A fitted model's guesses for possibly hypothetical materials

formula, symmetry, system, functional, remark, result
BeCdO2, Pna2_1, (1 0 0)-oriented surface, ML-r²SCAN, -, γ_surf 1.05 J/m²
Nb2SmPrGe4, P2_1/c, -, ML-r²SCAN, -, modulus of rigidity 61 GPa
Ga solute in hcp Co at 850 K, -, -, ML-r²SCAN, -, ΔG_seg (bulk → GB) -0.17 eV
SrGaGeF, P3m1, at 300 K, ML-r²SCAN, -, kL (no isotope scattering) 4.7 W/(m·K)
"MgSe0.625Te0.375/HgS0.875Te0.125 heterojunction, strained to ZnTe (001)", -, -, ML-HSE06 with spin–orbit coupling, this method failed a lab check, VBM of MgSe0.625Te0.375 relative to HgS0.875Te0.125 -0.46 eV
SnZr on amorphous Al2O3, -, -, ML-r²SCAN, a learned potential made the glass, rigid work of separation 1.02 J/m²
Ho3BO6, Cmc2_1, -, ML-r²SCAN, without LO-TO splitting, highest phonon wavenumber at q = 0 (without LO–TO splitting) 929 cm⁻¹
Rh2SiAu2Te, P2_1, -, ML-HSEsol, -, estimated band gap 0.00 eV